According to ML-r2SCAN+U, O4 Se2 Ti1 [I41/amd] has a mean electron mass of 1.03 electron masses. According to ML-r²SCAN, Fr2 O4 Rh3 [Fmmm] has an estimated band gap of 0.00 eV. At the ML-r²SCAN level, the (001) facet of Co2 Zr13 [P-1] shows a work function of 3.46 eV. At the ML-r²SCAN level, crystalline NbN/SiO2 (remark: a learned potential made the glass) shows a unrelaxed work of separation of 1.10 J/m². At the ML-r2SCAN+U level, the (211) facet of Ca1 Cd3 O4 [Pm-3n] shows an ionization potential of 4.89 eV. At the ML-DD-RSH-CAM level, a Mg_{Cd} center in Cd1 Se2 Zn1 [Pmn21] (remark: further charges may be stable) shows a transition level above valence band (+1/0) of 0.01 eV. According to ML-r²SCAN, Al1 Co1 Hf1 Pt1 [F-43m] has an estimated band gap of 0.00 eV. According to ML-r2SCAN+rVV10, Be1 Br4 Tl2 [P21/m] has an energy of formation of -1.07 eV per atom. According to ML-r²SCAN, LuIn3 [Pm-3m] has a plasma frequency of 6.80 eV. At the ML-r²SCAN level, amorphous silicon-phosphorus-hydrogen (49 at.% Si, 25 at.% P and 26 at.% H, 2.289 g/cc) (remark: a learned potential made the glass) shows a static dielectric constant of 13.4. At the ML-r2SCAN+rVV10 level, a-Si30.2Ti5.3Zr2.7O32.8N29.1 (remark: a learned potential made the glass) shows a Young's modulus of 147 GPa. According to ML-r²SCAN, Al3 B1 N4 [Imm2] has an electronic permittivity by r2SCAN of 4.42. According to ML-r²SCAN, a-Si32.8Ca4.1O49.9N13.3 (remark: a learned potential made the glass) has a static dielectric constant of 5.82. According to ML-r²SCAN, SrMg10Ag2 [Fmmm] has a plasma frequency of 5.04 eV. According to an ML model of a dielectric-dependent hybrid+SOC, the PbGeO3/Ba0.5Pb0.5TiO3 heterojunction, (001) orientation, at the in-plane lattice constant of LaAlO3 (remark: this method failed a lab check) has a hole barrier from the first layer into the second of -0.30 eV. At the ML-HSE level, N on S's site in CdAuS2 [P-1] (remark: further charges may be stable) shows a transition level above valence band (0/-1) of 0.50 eV. According to ML-r²SCAN, the K_Y–Y_K double antisite in Ag1 K1 O4 Y2 [P-3m1] (charge: 0) has an energy to exchange two nearby atoms of 2.04 eV. According to ML-r2SCAN+rVV10 with HSE06 band edges, a P_{S} center in phosphorus(V) sulfide [R3] (in the growth limit that most favours this defect) (remark: further charges may be stable) has a formation energy with Fermi level in mid gap of 1.59 eV. According to ML-r²SCAN, Al2 As2 Cd2 P4 Si1 [C2/m] (temperature: 300) has a mean lattice thermal conductivity with one isotope of each element at 300 K by the Boltzmann equation in r2SCAN of 4.4 W/(m K). At the ML-r2SCAN+rVV10 with HSE06 band edges level, R-3m SrZrN2(10-14) on Pm-3m PbTiO3(100) shows a valence offset (film less substrate) of 0.96 eV. According to ML-r²SCAN, the (10-11) facet of B2 Li1 Mg6 [P-6m2] has a work function of 3.53 eV. According to ML-r²SCAN, Zr3Hf/ZrO2, interfacial oxygen 7 nm⁻² (remark: a learned potential made the glass) has a unrelaxed work of separation of 3.26 J/m². At the ML model of the study of adsorption in HSE06 (starting from r2SCAN's structures) level, the (0001) facet of Mo2 Ni3 P1 [R-3m] shows an adsorption energy of S by HSE06 of -2.26 eV. According to ML-r2SCAN+rVV10, amorphous Sn77Ti23 oxide (remark: a learned potential made the glass) has a density of 6.04 g/cm³. According to ML-r2SCAN+rVV10, cubic KBr(110) with a cubic Si(111) overlayer, coincidence cell 2 (remark: this method failed a lab check) has a work of separation of 0.58 J/m². According to ML-r2SCAN+rVV10 with HSE06 band edges, Re(0001) on top of LaOCl(001) has an electron barrier of 1.70 eV. At the ML-r²SCAN level, Cu5Te2S2 [P4mm] shows a mean linear thermal expansion at 300 K of 15.1 ppm/K. According to ML-r2SCAN+rVV10, double-layer CoSb2O3Br2 (remark: this method failed a lab check) has a work of separation of 0.251 J/m². At the ML-r2SCAN+rVV10 level, As4 Mg1 [P41212] shows a mean lattice thermal conductivity with one isotope of each element at 300 K by the Boltzmann equation in r2SCAN of 3.5 W/(m K). At the ML-r2SCAN with hybrid band edges level, Ti0.6Zr0.4O2 deposited on 1L MoSe2 (remark: a learned potential made the glass; this method failed a lab check) shows an electron barrier of 0.43 eV. According to ML-r2SCAN+rVV10 with HSE06 band edges, the Ru(10-11)/1L SnSe2 junction (remark: this method failed a lab check) has an electron barrier of 0.37 eV. According to ML-r2SCAN+rVV10, a-SiC:H (40 at.% Si, 46 at.% C and 14 at.% H, 2.102 g/cc) (remark: a learned potential made the glass) has a formation energy of 0.23 eV/atom.